Values estimated by a neural network (not simulated directly)

trigonal In2 O2 Sn1 (P3m1), (11-20)-oriented surface by ML-r2SCAN meta-GGA → work function 4.0 eV
monoclinic Li6 O6 S1 (C2/m) by ML-r2SCAN meta-GGA → mean lattice thermal conductivity with one isotope of each element at 300 K by the Boltzmann equation in r2SCAN 8 W/(m K)